* Am2O2(CO3) in Cmcm: ML-r2SCAN, quasi-harmonic to first order r2SCAN-calculated average linear thermal expansivity at T = 300 K 9.3 ppm/K
* LaGa2/Si (001): ML-r2SCAN with HSE06 band edges (remark: this method failed a lab check) electron Schottky barrier 0.22 eV